A fitted model's guesses (not simulated directly):

MgTiO3 (10−14)–CuZn (110) interface by ML-r2SCAN+rVV10 with HSE06 band edges -> electron injection barrier 1.1 eV
HfGe/ZnO (0001) interface by ML-DFT (r2SCAN) -> areal energy density of the interface -3.2 J/m2
amorphous In47Si28Ge25 oxide by ML-r2SCAN+rVV10 (remark: a learned potential made the glass) -> formation energy per atom -2.1 eV atom⁻¹
TiS/Cd2SeTe (001) interface by ML-DFT (r2SCAN) -> areal energy density of the interface 0.4 J/m2
NiCsB2C14 (Pmmm, orthorhombic) by ML-DFT (r2SCAN) -> shear modulus 67 GPa
Cd3Zn5Se5S3 (C2, monoclinic) by ML-r2SCAN+rVV10 -> effective mass of electrons 0.15 m0
Mo (111) contact to SnO monolayer by ML-r2SCAN+rVV10 with HSE06 band edges (remark: this method failed a lab check) -> electron injection barrier 1.8 eV
K6UHg2Te4Se4O12 (Cmce) by ML-hybrid DFT (HSE06) -> predicted energy gap 3.0 eV